* HgP₃ (C2/m, No. 12), for T = 300 K: ML-r2SCAN meta-GGA lattice thermal conductivity in 100 nm grains 1.8 W/(m K)
* TiPSe4 (Pmn21), at 300 K: ML-r²SCAN+U lattice thermal conductivity in 100 nm grains 2.1 W/(m K)
* Ca₄NbO₅ (P6̄2m, No. 189), for T = 300 K: ML-r²SCAN+U lattice thermal conductivity in 100 nm grains 6 W/(m K)
* Na₂CoW₂O₈ (P1̄, No. 2), for T = 300 K: ML-r²SCAN+U lattice thermal conductivity in 100 nm grains 2.4 W/(m K)
* KNa₃Ga₄Te₈ (Cmcm, No. 63), for T = 300 K: ML-r²SCAN+rVV10 lattice thermal conductivity in 100 nm grains 0.41 W/(m K)
* Ca₆UO₈ (Fm3̄m, No. 225), for T = 300 K: ML-r²SCAN+U lattice thermal conductivity in 100 nm grains 3.7 W/(m K)
* Mg₂Zn₄Bi₂Te₆O₃ (P1̄, No. 2), for T = 300 K: ML-r2SCAN meta-GGA lattice thermal conductivity in 100 nm grains 0.9 W/(m K)
* GeCu(BO3)2 (P-1), at 300 K: ML-r²SCAN+U lattice thermal conductivity in 100 nm grains 9 W/(m K)
* ZnNi₃F₈ (C222, No. 21), for T = 300 K: ML-r²SCAN+U lattice thermal conductivity in 100 nm grains 5 W/(m K)
* In₂GaAlP₄ (I4̄2m, No. 121), for T = 300 K: ML-r2SCAN meta-GGA lattice thermal conductivity in 100 nm grains 10 W/(m K)
* IrSbO₃ (C2/m, No. 12), for T = 300 K: ML-r2SCAN meta-GGA lattice thermal conductivity in 100 nm grains 7 W/(m K)
* PdV₂F₁₂ (R3̄, No. 148), for T = 300 K: ML-r²SCAN+U lattice thermal conductivity in 100 nm grains 1.6 W/(m K)
* RbH₂PO₄ (Fdd2, No. 43), for T = 300 K: ML-r2SCAN meta-GGA lattice thermal conductivity in 100 nm grains 1.2 W/(m K)
* Al₇O₁₂ (Immm, No. 71), for T = 300 K: ML-r2SCAN meta-GGA lattice thermal conductivity in 100 nm grains 9 W/(m K)
* CuCrO4 (Pnma), at 300 K: ML-r2SCAN meta-GGA lattice thermal conductivity in 100 nm grains 3.2 W/(m K)
* Ag₂RuF₆ (P6̄2m, No. 189), for T = 300 K: ML-r2SCAN meta-GGA lattice thermal conductivity in 100 nm grains 1.0 W/(m K)
* Si₂S₃ (P3̄1m, No. 162), for T = 300 K: ML-r²SCAN+rVV10 lattice thermal conductivity in 100 nm grains 6 W/(m K)
* CaPu2PtO6 (P21/c), at 300 K: ML-r2SCAN meta-GGA lattice thermal conductivity in 100 nm grains 2.7 W/(m K)
* CaScAlSe₄ (Cmcm, No. 63), for T = 300 K: ML-r2SCAN meta-GGA lattice thermal conductivity in 100 nm grains 2.4 W/(m K)
* Ca₂MnGaO₅ (Pnma, No. 62), for T = 300 K: ML-r²SCAN+U lattice thermal conductivity in 100 nm grains 2.9 W/(m K)
* GeSe₃S (Ama2, No. 40), for T = 300 K: ML-r²SCAN+rVV10 lattice thermal conductivity in 100 nm grains 0.9 W/(m K)
* Ca₂Fe₃CrO₈ (R3̄m, No. 166), for T = 300 K: ML-r²SCAN+U lattice thermal conductivity in 100 nm grains 6 W/(m K)
* Ag₂Zn₂Mo₃O₁₂ (P1, No. 1), for T = 300 K: ML-r2SCAN meta-GGA lattice thermal conductivity in 100 nm grains 0.7 W/(m K)
* NaCdH₃ (Pnma, No. 62), for T = 300 K: ML-r2SCAN meta-GGA lattice thermal conductivity in 100 nm grains 1.6 W/(m K)